Properties predicted by machine learning for materials that may not exist

Calculations on ZnY2O4 in Fd-3m with ML-r²SCAN0, of the electrons alone, at long wavelengths yield a refractive index of 1.88.
Calculations on Ge3TeS8 in R-3m with ML-r²SCAN+rVV10 yield a zero point energy of 39.2 meV/atom.